Estimates from a network trained on simulations for known or invented materials (not calculations):

- Y15Bi16CoO48 in P1: ML-r²SCAN saturation magnetization 0.030 T
- MnAlAsPt2Rh2 in I4/mmm: ML-r²SCAN stiffness matrix element C33 277 GPa